single-layer WSi₂N₄ supported on CoSi₂(110); ML-r²SCAN+rVV10 with HSE06 band edges (remark: this method failed a lab check); n-type Schottky barrier 1.78 eV